Machine-learning estimates, not calculations

At the surrogate r2SCAN+rVV10 level, cubic HfRu(110)/β-Mo2N(101) shows a separation work of 4.7 J m-2.
At the surrogate r2SCAN+rVV10 level, P6/mmm ThNi2(10-11) on R-3c Ti2O3(11-20) shows a separation work of 2.1 J m-2.
According to surrogate r2SCAN+rVV10, fcc Cu(100)/tetragonal MgSiAs2(001) (remark: this method failed a lab check: work of separation) has a separation work of 2.1 J m-2.
At the surrogate r2SCAN+rVV10 level, hexagonal V2AlC(0001)/trigonal AlPO4(0001) (remark: this method failed a lab check: work of separation) shows a separation work of 2.3 J m-2.